Estimated by a model fitted to DFT

3C-SiC [F-43m], Pt on Si's site next to S on C's site
functional: ML-hybrid DFT (HSE06)
pair binding energy (positive if bound) for neutral pair from neutral constituents: 3.86 eV

monoclinic HfO2 [P21/c], interstitial Li next to interstitial N
functional: estimated hybrid DFT (HSE06)
remark: shallow levels aren't counted
(0/-2) defect level above the top of the valence band: 3.43 eV